Rough figures, taken from calculations and perturbed at random.

Modelling the Si0.5Ge0.5/Si(110) heterostructure with an interfacial Ge or Si atom replaced by Ga (1.19×10¹⁴ per cm²) (remark: the alloy is an ordered stand-in) with approximate DFT-HSE06, one finds that the impurity segregation energy (interface minus bulk Si0.5Ge0.5) is 0.01 eV.
With the approximate DFT-r2SCAN functional, the impurity segregation energy (interface minus bulk Si0.5Ge0.5) for H in an interfacial interstitial site of the Si0.5Ge0.5/Si(001) heterostructure (1.69×10¹⁴ per cm²) (remark: the alloy is an ordered stand-in) works out to about -0.16 eV.
In this work, the interface segregation energy E_seg with respect to bulk Si for As in place of Si at the interface of GaP on Si(001) (0.84×10¹⁴ per cm²) at the approximate DFT-r2SCAN level is about -0.11 eV.
With the approximate DFT-HSE06 functional, the impurity segregation energy (interface minus bulk Al0.5Ga0.5As) for Zn in place of Al or Ga at the interface of Al0.5Ga0.5As on GaAs(001) (1.56×10¹⁴ per cm²) works out to about -0.11 eV.
Density functional theory with approximate DFT-HSE06 puts the impurity segregation energy (interface minus bulk Al0.25Ga0.75As) for Cd in place of Al or Ga at the interface of Al0.25Ga0.75As on GaAs(001) (1.56×10¹⁴ per cm²) at 0.00 eV.
For the impurity segregation energy (interface minus bulk Si0.5Ge0.5) for O in an interfacial interstitial site of the Si0.5Ge0.5/Ge(001) heterostructure (0.78×10¹⁴ per cm²) (remark: the alloy is an ordered stand-in), the approximate DFT-r2SCAN value is about -0.05 eV.
Approximate DFT-r2SCAN | Sb_Ge or Sb_Si at the Ge/Si0.25Ge0.75(001) heterointerface (0.79×10¹⁴ per cm²) (remark: the alloy is an ordered stand-in) | interface segregation energy E_seg with respect to bulk Ge | 0.06 eV
The approximate DFT-HSE06 prediction for the impurity segregation energy (interface minus bulk GaSb) of zinc substituted for gallium at the interface of InAs grown on GaSb(001) (1.33×10¹⁴ per cm²) is about -0.04 eV.
Q: What is the approximate DFT-r2SCAN impurity segregation energy (interface minus bulk Si0.5Ge0.5) for S in place of Ge or Si at the interface of Si0.5Ge0.5 on Ge(001) (1.55×10¹⁴ per cm²) (remark: the alloy is an ordered stand-in)? A: 0.1 eV.
The approximate DFT-HSE06 data give the impurity segregation energy (interface minus bulk InP) for S in place of As or P at the interface of In0.5Ga0.5As on InP(001) (1.43×10¹⁴ per cm²) as about -0.02 eV.
Estimated impurity segregation energy (interface minus bulk In0.25Ga0.75N) for sulfur substituted for nitrogen at the interface of In0.25Ga0.75N grown on GaN(0001) (2.85×10¹⁴ per cm²) (approximate DFT-r2SCAN): -0.14 eV.
The table lists the approximate DFT-r2SCAN impurity segregation energy (interface minus bulk In0.25Ga0.75N) for phosphorus substituted for nitrogen at the interface of In0.25Ga0.75N grown on GaN(0001) (0.71×10¹⁴ per cm²) as -0.13 eV.
In the case of the Si0.75Ge0.25/Si(110) heterostructure with an interfacial Ge or Si atom replaced by Tl (1.19×10¹⁴ per cm²) (remark: the alloy is an ordered stand-in), the impurity segregation energy (interface minus bulk Si0.75Ge0.25) from approximate DFT-HSE06 is 0.1 eV.
In approximate DFT-r2SCAN, the interface segregation energy E_seg with respect to bulk Si associated with Na as an interstitial at the interface of Si0.75Ge0.25 on Si(110) (0.6×10¹⁴ per cm²) (remark: the alloy is an ordered stand-in) is about 0.0 eV.
Question: For bismuth substituted for nitrogen at the interface of Al0.25Ga0.75N grown on GaN(0001) (2.85×10¹⁴ per cm²), what is the impurity segregation energy (interface minus bulk Al0.25Ga0.75N) in approximate DFT-HSE06? Answer: about -0.41 eV.
